Task: estimate the ML-HSE06 result for a vacant Ag site in monoclinic Ag₂Sc₂Se₃S (space group #5) (remark: further charges may be stable).
Answer: transition level above valence band (0/-1) 0.0 eV

Q: What does ML-DD-RSH-CAM give for an As-on-Ba antisite defect in trigonal BaCd₂As₂ (space group #164) (remark: further charges may be stable)?
A: The transition level above valence band (0/-1) is 0.7 eV.